Machine-learning estimates, not calculations

estimated HSE06 hybrid DFT run on HfSiO4 in No. 141, vanadium interstitial complexed with a substitutional La impurity at the Si site finished: E_bind (positive if bound) for neutral defects = 4.53 eV
surrogate HSE06 run on monoclinic HfO2, H atom at an interstitial site beside a Ti atom occupying a Hf site (remark: shallow levels aren't counted) finished: 0/-2 charge-state transition energy above the VBM = 4.39 eV